## AcCr2PbBr3O2 (P312, trigonal)
ML-r2SCAN+rVV10 results
formation energy with spin-orbit coupling: -1.79 eV/atom